Machine-learning estimates, not calculations

alpha-quartz SiO2 (P3221), interstitial Cu next to interstitial O by ML-HSE06 (remark: shallow levels aren't counted) => transition level ε(+2/+1) measured down from the CBM 7.04 eV